a-Ag₄Se₇₈Te₁₈ by ML-r²SCAN+rVV10 (remark: a learned potential made the glass) => density 4.83 g/cm^3
AlCrPbO₄ in P3̄, trigonal by ML-r2SCAN => bulk modulus K 49.0 GPa
V₆SnSe₂ in I4mm, tetragonal by ML-r2SCAN => formation energy -0.41 eV atom⁻¹
GeSiSb₂As₂ in P1̄, triclinic by ML-r2SCAN => average electron effective mass 0.31 mₑ
NbNiAuZn in P4mm, tetragonal by ML-r2SCAN => bulk modulus K 171 GPa
Ba₈Ni₇SnF₃₂ in P1, triclinic by ML-HSE06 => predicted energy gap 4.86 eV
magnesium(0001) [P6₃/mmc]/lanthanum oxyorthosilicate (101̄) [P2₁/c] interface by ML-r²SCAN+rVV10 with HSE06 band edges (remark: this method failed a lab check) => Schottky barrier height for electrons 1.74 eV
In2AlAs3 in Imm2 by ML-r²SCANh (remark: without LO-TO splitting) => highest Γ-point phonon frequency 348 cm⁻¹
In₃LaSb₄ in I4̄2m, tetragonal by ML-r²SCAN+rVV10 => bulk modulus K 45.6 GPa
Y6BiSe3S2 in C2/m, (10-1) surface by an ML model of the study of adsorption in HSE06+D4 (starting from r²SCAN's structures) => E_ads of CO (HSE06+D4) -1.01 eV
amorphous Al76Zr9La8Hf7 oxide by ML-r2SCAN (remark: a learned potential made the glass) => static dielectric constant 12.1
PrBi7In8O24 in P1, O vacancy by ML-DD-RSH-CAM (remark: further charges may be stable; 4f levels left out) => (+/0) defect level above the top of the valence band 3.11 eV
HfTi₅P₆ in C2/m, monoclinic by ML-r2SCAN => predicted energy gap 0.00 eV
Na₂CdSiS₄ in P1̄, triclinic, (001) slab by ML-r²SCAN+rVV10 => γ_surf 0.34 J/m^2
Nb₃Sb in Cmme, orthorhombic, (001) slab by ML-r2SCAN => E_ads(N) from r2SCAN -2.51 eV
NbRh₃(110) [Pm3̄m]/bismuth telluride (0001) [R3̄m] interface by ML-r²SCAN+rVV10 with HSE06 band edges (remark: this method failed a lab check) => Schottky barrier height for electrons -0.48 eV